Compound; Symmetry; System; Functional; Remark; Result
CoTcAs2O6; C2/c, no. 15; -; ML-r²SCAN+U and HSE06; -; static dielectric constant κ 9.8
TlSr2YMn2O7; P4/mmm; (103) surface; ML-r2SCAN; -; ionization potential (IP) 3.56 eV
La2ZnCoBi; R-3m, no. 166; -; ML-r²SCAN+rVV10; -; incompressibility 60 GPa
interface between Ba (110) and RuO2 (100); -; -; ML-r²SCAN+rVV10; this method failed a lab check; reversible work per unit area to separate the interface into two free surfaces 3.40 J/m^2